Wherever a method is named below, the value is a machine-learned estimate of what it would give, not a calculation or measurement. Some random noise has been added.

In ML-predicted r2SCAN, the relaxed separation work (lower of the values for leaving the impurity on the film or on the substrate) associated with TiN(001) in contact with LaAlO3(11-20) (rhombohedral perovskite structure) across an interface containing H impurities at 1.1e15 cm⁻² (remark: not checked against measurements) is 0.08 J/m².
In ML-predicted r2SCAN, the work of separation associated with the Au(111)/rock salt-type NaF(001) interface after the addition of 11.5 atoms of Ti per square nanometre (remark: not checked against measurements) is 0.9 J/m2.
At the ML-predicted r2SCAN+rVV10 level, the work of separation (relaxed separated slabs minus the joined interface, per unit area, with the impurity on its preferred side) for the CuAu(101)/C40-type TaSi2(11-21) interface with 8.7e14 F atoms per square centimetre (remark: this method has passed no lab check, and failed one on pairs that react) is 0.5 J/m2.
ML-predicted r2SCAN+rVV10 puts the impurity-modified work of separation for the Al(111)-on-rutile-type MgF2(110) interface carrying O impurities at 1.1e15 cm⁻² (remark: this method failed a lab check: a work of adhesion's change between two substrates) at about 0.9 J/m2.
The entry for the Hf interstitial immediately neighbouring the Te_P substitutional defect in zinc-blende InP records the ML-predicted HSE06 neutral-pair binding energy (positive when the pair is more stable than its separate neutral parts) as -0.47 eV.
With ML-predicted HSE06, the binding energy for the nearest-neighbour configuration of one Al atom in an interstitial position and Ca on a host lattice site in germanium (remark: all defects neutral) is 2.6 eV.
At the ML-predicted HSE06 level, the interstitial-to-cluster binding energy for one Al atom in an interstitial position bound to the vacancy-centred Sb2V cluster in Ge (remark: all defects neutral) is about 4.30 eV.
If ML-predicted r2SCAN+rVV10 is used for the Au(111)/Re-ended ReB2(0001) (rhenium diboride structure) interface after the addition of 9.8 atoms/nm² of S (remark: this method has passed no lab check, and failed one on pairs that react), the resulting work of adhesion (energy per area to part the interface into relaxed surfaces, leaving the impurity where the energy is lower) is 0.4 J/m2.
Within the ML-predicted r2SCAN approximation, the segregation energy per dopant atom for an interface between In and Si(111) containing interstitial Al (remark: an idealized interface) takes the value -2.0 eV.
For an extra Ag atom between lattice sites at the junction of amorphous PrYO3 and Ge(001) (remark: an idealized interface; a learned potential made the glass), we find the ML-predicted r2SCAN interface segregation energy to be about -1.29 eV.
ML-predicted HSE06 predicts the defect binding energy (pair and separate parts all uncharged, positive means bound) for substitutional Nb on the Si site with the F-on-Si substitution as its nearest neighbour in SiGe to be 1.71 eV.
The table lists the ML-predicted HSE06 neutral binding energy (referenced to the two isolated neutral defects, positive if pairing is favoured) for C at a site normally held by O as a nearest neighbour of Mg on the Sn sublattice in rutile SnO2 as 2.8 eV.
ML-predicted r2SCAN predicts the film-substrate work of separation (including relaxation, with the impurity remaining on the surface where it is more stable) for Sb(0001) in contact with Al2O3(100) (β-gallia structure) across an interface containing an amount of S equivalent to 1.50 ML (remark: not checked against measurements) to be 0.2 J/m².
For Cu(111) bonded to NiGe(111) (MnP structure) with Si at 11.0 atoms per nm² in between (remark: this method has passed no lab check, and failed one on pairs that react), the relaxed work of separation (impurity left on the energetically preferred surface) expected from ML-predicted r2SCAN+rVV10 is 2.0 J/m².
For the Au3Cu/Si(001) heterointerface hosting one B atom in an interstitial position (remark: an idealized interface), the ML-predicted r2SCAN bulk-to-interface segregation energy is -1.83 eV.
